Neural-network predictions for materials that may not exist

B19F12N2O2 (C2221) was studied in ML-r2SCAN+rVV10, where its effective hole mass equals 3 mₑ.